Estimates for ideal, clean interfaces

estimated r²SCAN+rVV10 run on Y₃Ge₄ (001)/Bi₂GeTe₄ (0001) interface (remark: this method failed a lab check: work of separation) finished: work of separation = 0.95 J/m²
estimated r²SCAN+rVV10 run on P63/mmc Co(0001) on C2/m Ga4GeO8(20-1) (remark: this method failed a lab check: work of separation) finished: work of separation = 0.65 J/m²
estimated r²SCAN+rVV10 run on Dy (0001)/hexagonal CdSe (101̄0) interface (remark: this method failed a lab check: work of separation) finished: work of separation = 1.74 J/m²
estimated r²SCAN+rVV10 run on Cu₃Al (021)/CaAgP (101̄0) interface (remark: this method failed a lab check: work of separation) finished: work of separation = 2.13 J/m²
estimated r²SCAN+rVV10 run on Mg (101̄0)/Rb₂PtC₂ (101̄0) interface (remark: this method failed a lab check: work of separation) finished: work of separation = 0.45 J/m²
estimated r²SCAN+rVV10 run on ZrSiSe (001)/Cu₂GeTe₃ (010) interface finished: work of separation = 0.27 J/m²
estimated r²SCAN+rVV10 run on MoC (112̄0)/tetragonal PbTiO₃ (100) interface (remark: this method failed a lab check: work of separation) finished: work of separation = 2.18 J/m²
estimated r²SCAN+rVV10 run on Pm-3m AuZn(100) on P4/nmm TaMoN(001) finished: work of separation = 2.14 J/m²
estimated r²SCAN+rVV10 run on P41212 Ti5Si4(100) on C2/m NbAs2(001) finished: work of separation = 3.3 J/m²
estimated r²SCAN+rVV10 run on Cm AlGa3N4(010) [wurtzite (11-20)] on Cm ScAl3N4(010) [wurtzite (11-20)] finished: work of separation = 4.41 J/m²
estimated r²SCAN+rVV10 run on P63/mmc Ti(0001) on F-43m TiPtSn(100) (remark: this method failed a lab check: work of separation) finished: work of separation = 3.56 J/m²
estimated r²SCAN+rVV10 run on β-Co (111)/CuS (0001) interface finished: work of separation = 2.82 J/m²